{"compound": "glassy bismuth niobium gallium tantalum oxide (Nb/(Bi+Nb+Ga+Ta) = 0.3, Ga/(Bi+Nb+Ga+Ta) = 0.19, Ta/(Bi+Nb+Ga+Ta) = 0.05)", "method": "ML-r2SCAN", "remark": "a learned potential made the glass", "low-frequency dielectric constant": 24.2}
{"compound": "amorphous Hf61Zn39 oxide", "method": "ML-r2SCAN", "remark": "a learned potential made the glass", "low-frequency dielectric constant": 17.8}
{"compound": "glassy gallium aluminum boron oxide (Ga0.7Al0.15B0.15O1.5)", "method": "ML-r2SCAN", "remark": "a learned potential made the glass", "low-frequency dielectric constant": 9.7}
{"compound": "amorphous Al57Si28P15 oxide", "method": "ML-r2SCAN", "remark": "a learned potential made the glass", "low-frequency dielectric constant": 5.75}
{"compound": "glassy tantalum germanium zinc oxide (Ge/(Ta+Ge+Zn) = 0.32, Zn/(Ta+Ge+Zn) = 0.31)", "method": "ML-r2SCAN", "remark": "a learned potential made the glass", "low-frequency dielectric constant": 13.0}
{"compound": "glassy gallium zinc oxide (Zn/(Ga+Zn) = 0.34)", "method": "ML-r2SCAN", "remark": "a learned potential made the glass", "low-frequency dielectric constant": 11.7}
{"compound": "glassy GaTiHfAlON (28.6 at.% Ga, 6.9 at.% Ti, 3.7 at.% Hf, 1.6 at.% Al, 44.4 at.% O and 14.8 at.% N)", "method": "ML-r2SCAN", "remark": "a learned potential made the glass", "low-frequency dielectric constant": 15.3}
{"compound": "amorphous Ga55Sn45 oxide", "method": "ML-r2SCAN", "remark": "a learned potential made the glass", "low-frequency dielectric constant": 13.2}
{"compound": "amorphous Si60Ti29Sr11 oxide", "method": "ML-r2SCAN", "remark": "a learned potential made the glass", "low-frequency dielectric constant": 8.1}
{"compound": "amorphous Si23Se53S24", "method": "ML-r2SCAN", "remark": "a learned potential made the glass", "low-frequency dielectric constant": 5.54}
{"compound": "glassy lanthanum niobium tantalum oxide (Nb/(La+Nb+Ta) = 0.36, Ta/(La+Nb+Ta) = 0.12)", "method": "ML-r2SCAN", "remark": "a learned potential made the glass", "low-frequency dielectric constant": 22.4}
{"compound": "amorphous Ta50Nb28W22 oxide", "method": "ML-r2SCAN", "remark": "a learned potential made the glass", "low-frequency dielectric constant": 17.8}
{"compound": "glassy tantalum hafnium lanthanum oxide (Hf/(Ta+Hf+La) = 0.33, La/(Ta+Hf+La) = 0.26)", "method": "ML-r2SCAN", "remark": "a learned potential made the glass", "low-frequency dielectric constant": 20.2}
{"compound": "glassy titanium silicon tantalum oxide (Si/(Ti+Si+Ta) = 0.39, Ta/(Ti+Si+Ta) = 0.15)", "method": "ML-r2SCAN", "remark": "a learned potential made the glass", "low-frequency dielectric constant": 11.6}
{"compound": "glassy As–Sb–Se (7 at.% As, 16 at.% Sb and 77 at.% Se)", "method": "ML-r2SCAN", "remark": "a learned potential made the glass", "low-frequency dielectric constant": 15.5}
{"compound": "glassy niobium tungsten gallium oxide (W/(Nb+W+Ga) = 0.23, Ga/(Nb+W+Ga) = 0.19)", "method": "ML-r2SCAN", "remark": "a learned potential made the glass", "low-frequency dielectric constant": 14.5}
{"compound": "amorphous Y62Zr38 oxynitride with 10% N", "method": "ML-r2SCAN", "remark": "a learned potential made the glass", "low-frequency dielectric constant": 21.2}
{"compound": "amorphous Ge7Se93", "method": "ML-r2SCAN", "remark": "a learned potential made the glass", "low-frequency dielectric constant": 8.0}
{"compound": "amorphous Sn34Te66", "method": "ML-r2SCAN", "remark": "a learned potential made the glass", "low-frequency dielectric constant": 41.4}
{"compound": "glassy Ge–Si–Se–O (13 at.% Ge, 9 at.% Si, 67 at.% Se and 11 at.% O)", "method": "ML-r2SCAN", "remark": "a learned potential made the glass", "low-frequency dielectric constant": 7.12}
{"compound": "amorphous Ba59Ta31Al10 oxide", "method": "ML-r2SCAN", "remark": "a learned potential made the glass", "low-frequency dielectric constant": 14.0}
{"compound": "melt-quenched amorphous Ga–Sb (94 at.% Ga and 6 at.% Sb)", "method": "ML-r2SCAN", "remark": "a learned potential made the glass", "low-frequency dielectric constant": 20.4}
{"compound": "amorphous Al74Mg14Bi6La6 oxide", "method": "ML-r2SCAN", "remark": "a learned potential made the glass", "low-frequency dielectric constant": 10.7}
{"compound": "glassy zinc scandium oxide (Sc/(Zn+Sc) = 0.16)", "method": "ML-r2SCAN", "remark": "a learned potential made the glass", "low-frequency dielectric constant": 13.6}
{"compound": "glassy tungsten lead aluminum oxide (Pb/(W+Pb+Al) = 0.27, Al/(W+Pb+Al) = 0.12)", "method": "ML-r2SCAN", "remark": "a learned potential made the glass", "low-frequency dielectric constant": 12.3}
{"compound": "glassy Ag–Ge–Te (63 at.% Ag, 21 at.% Ge and 16 at.% Te)", "method": "ML-r2SCAN", "remark": "a learned potential made the glass", "low-frequency dielectric constant": 23.2}
{"compound": "glassy tantalum hafnium zirconium oxide (Hf/(Ta+Hf+Zr) = 0.1, Zr/(Ta+Hf+Zr) = 0.09)", "method": "ML-r2SCAN", "remark": "a learned potential made the glass", "low-frequency dielectric constant": 19.2}
{"compound": "glassy titanium lanthanum scandium oxide (La/(Ti+La+Sc) = 0.21, Sc/(Ti+La+Sc) = 0.19)", "method": "ML-r2SCAN", "remark": "a learned potential made the glass", "low-frequency dielectric constant": 26.6}
{"compound": "amorphous N62Ti38 oxide", "method": "ML-r2SCAN", "remark": "a learned potential made the glass", "low-frequency dielectric constant": 14.4}
{"compound": "amorphous Ga66Al18Sb16 oxide", "method": "ML-r2SCAN", "remark": "a learned potential made the glass", "low-frequency dielectric constant": 11.4}
{"compound": "glassy AlHfON (21.1 at.% Al, 16.6 at.% Hf, 57.3 at.% O and 5 at.% N)", "method": "ML-r2SCAN", "remark": "a learned potential made the glass", "low-frequency dielectric constant": 13.8}
{"compound": "glassy titanium lead bismuth oxide (Pb/(Ti+Pb+Bi) = 0.24, Bi/(Ti+Pb+Bi) = 0.12)", "method": "ML-r2SCAN", "remark": "a learned potential made the glass", "low-frequency dielectric constant": 29.6}